A fitted model's guesses for known or invented materials:

monoclinic Ni<sub>3</sub>Sn<sub>4</sub>(001)/tetragonal CdZnTe<sub>2</sub>(100) [zincblende (110)] stack, coincidence cell 4 by ML-r2SCAN+rVV10 with HSE06 band edges (remark: this method failed a lab check) -> p-SBH 0.73 eV
P63/mmc Ti2AlC(0001) on P21/c As2Se3(010) by ML-r2SCAN+rVV10 with HSE06 band edges (remark: this method failed a lab check) -> p-SBH 0.74 eV